Within ML-HSE06 + spin-orbit coupling, the AlAs0.4375Sb0.5625/In0.0625Al0.9375As0.9375Sb0.0625 heterojunction, pseudomorphic on InP(001) (remark: this method failed a lab check) is found to have an electron barrier from the first layer into the second of -0.24 eV. the Al0.3125Ga0.6875As/In0.375Ga0.625P heterojunction, pseudomorphic on Ge(110) was studied in ML-HSE06 + spin-orbit coupling (remark: this method failed a lab check), where its electron barrier from the first layer into the second equals -0.06 eV.